3C-SiC(110) covered by LaS was studied in ML-r²SCAN with HSE06 band edges (remark: this method failed a lab check), where its p-SBH equals 1.43 eV.

Si(001) covered by ZrW2, with segregated N was studied in ML-r²SCAN with HSE06 band edges (remark: this method failed a lab check), where its p-SBH equals 0.75 eV.

Within ML-r²SCAN with HSE06 band edges, AlGaN2(000-1) covered by ZrSi2 (remark: this method failed a lab check) is found to have a p-SBH of 2.66 eV.

6H-SiC(000-1) covered by Ca2N was studied in ML-r²SCAN with HSE06 band edges (remark: this method failed a lab check), where its p-SBH equals 0.52 eV.

Within ML-r²SCAN with HSE06 band edges, 4H-SiC(0001) covered by Lu (remark: this method failed a lab check) is found to have a p-SBH of 1.88 eV.

Within ML-r²SCAN with HSE06 band edges, Si(001) covered by TiAl (remark: this method failed a lab check) is found to have a p-SBH of 0.83 eV.

Within ML-r²SCAN with HSE06 band edges, Ni4B3 on GaN(0001) (remark: this method failed a lab check) is found to have a p-SBH of 1.93 eV.

Within ML-r²SCAN with HSE06 band edges, Ga2AsP(001) covered by Ti5Sn3 (remark: this method failed a lab check) is found to have a p-SBH of 0.85 eV.

SiGe(001) covered by IrGe was studied in ML-r²SCAN with HSE06 band edges (remark: this method failed a lab check), where its p-SBH equals 0.20 eV.

AlN(0001) covered by YNi3 was studied in ML-r²SCAN with HSE06 band edges (remark: this method failed a lab check), where its p-SBH equals 2.68 eV.

BP(110) covered by ReSi was studied in ML-r²SCAN with HSE06 band edges (remark: this method failed a lab check), where its p-SBH equals 0.63 eV.

diamond(001) covered by PtSi was studied in ML-r²SCAN with HSE06 band edges (remark: this method failed a lab check), where its p-SBH equals 0.73 eV.

Within ML-r²SCAN with HSE06 band edges, H-terminated diamond(110) covered by Mg2Cu (remark: this method failed a lab check) is found to have a p-SBH of 0.65 eV.

GaSb(001) covered by YNi was studied in ML-r²SCAN with HSE06 band edges (remark: this method failed a lab check), where its p-SBH equals 0.42 eV.

Within ML-r²SCAN with HSE06 band edges, Si(001) covered by Fe3Si, with segregated Pd (remark: this method failed a lab check) is found to have a p-SBH of 0.55 eV.

SiGe(001) covered by RhSn2 was studied in ML-r²SCAN with HSE06 band edges (remark: this method failed a lab check), where its p-SBH equals 0.23 eV.